Please note that all values here are machine-learned estimates of the indicated method's results, not actual calculations or measurements. Some random noise has been added.

Within the surrogate r²SCAN approximation, the segregation energy per dopant atom for the Ge-on-Si substitution at the boundary between Si(001) and a film of amorphous Y0.6B0.4O1.5 (remark: an idealized interface; a learned potential made the glass) takes the value 0.0 eV.
The surrogate r²SCAN value of the energy of segregation (dopant at the optimal interface site minus dopant in the semiconductor) for an extra Ti atom between lattice sites at the plane of contact between Er and Si(001) (remark: an idealized interface) is about -1.1 eV.
The value we adopt for the surrogate r²SCAN interface segregation energy (lowest-energy interface site minus semiconductor bulk site) of substitutional Ga in the interfacial region of YRh5/Ge(111) (remark: an idealized interface) is -0.3 eV.
Estimated segregation energy per atom (most stable interface position minus a position inside the semiconductor) for the TiNi3/Si(111) interface with the C-on-Si substitution (remark: an idealized interface) (surrogate r²SCAN): -0.4 eV.
The table lists the surrogate r²SCAN segregation energy (best interface site versus semiconductor bulk, negative values favour pile-up) for the Zr interstitial at an interface site in the amorphous TaYO4/Si(001) stack (remark: an idealized interface; a learned potential made the glass) as -1.04 eV.
The surrogate r²SCAN value of the segregation energy (dopant energy at the best interface site minus that inside the semiconductor) for a single Ag interstitial sitting between the amorphous Si0.7Ge0.3O2 film and the Si(001) surface (remark: an idealized interface; a learned potential made the glass) is -2.4 eV.
The table lists the surrogate r²SCAN segregation energy per atom (most stable interface position minus a position inside the semiconductor) for Pd at an interstitial site located at the Si(001)/NbIr (relaxed from COD 2310164) boundary (remark: an idealized interface) as -2.0 eV.
System: the W_i defect in the interfacial region of amorphous Ti0.8Si0.2O2/SiGe(001) (remark: an idealized interface; a learned potential made the glass); functional: surrogate r²SCAN; segregation energy (energy change on moving the dopant from inside the semiconductor to its most stable interface site): -0.9 eV.
Checked the surrogate r²SCAN solute segregation energy (energy with the dopant at its preferred interface site less that with it in the semiconductor) for Sn substituting for Si sitting between the Sc3Si5 (AlB2 type with ordered vacancies) film and the SiGe(110) surface (remark: an idealized interface) and got about -0.10 eV.
This section concerns As on a host lattice site sitting between the WGe2 film and the Ge(111) surface (remark: an idealized interface), whose dopant segregation energy (positive if the dopant prefers the semiconductor interior to every interface site) in surrogate r²SCAN is about -1.6 eV.
The surrogate r²SCAN number for the best-site segregation energy (interface minus semiconductor interior) of the H_i defect at the junction of amorphous Al0.9Mg0.1O1.45 and SiGe(001) (remark: an idealized interface; a learned potential made the glass) is about -1.16 eV.
Within the surrogate r²SCAN approximation, the interfacial dopant segregation energy for a single Zr interstitial at the interface that Si(001) forms with La5Si3 (relaxed from COD 1531377) (remark: an idealized interface) takes the value about -1.7 eV.
Question: For the Ni2Si/SiGe(001) interface with interstitial Ti (remark: an idealized interface), what is the segregation energy (energy change on moving the dopant from inside the semiconductor to its most stable interface site) in surrogate r²SCAN? Answer: -2.0 eV.
The surrogate r²SCAN functional places the interface segregation energy (referenced to the dopant inside the semiconductor, negative if the best interface site attracts it) for Sc at an interstitial site at an interface site in the Ti2AlN/Si(110) stack (remark: an idealized interface) at -3.0 eV.
The surrogate r²SCAN prediction for the interfacial segregation energy (energy at the preferred interface site, taking the semiconductor interior as zero) of Ti at an interstitial site at the Si(001) face beneath a layer of Li (remark: an idealized interface) is about -0.3 eV.
